Surrogate-model predictions:

[ML-r2SCAN meta-GGA] As2CrNi (space group P-3m1, No. 164): estimated band gap E_g = 0.00 eV
[ML-r2SCAN meta-GGA] amorphous SiO2/HfO2 with an oxide layer of 75% Sc and 25% B (remark: a learned potential made the glass; this method failed a lab check; the HfO2 is largely crystalline): V_t shift = -0.127 V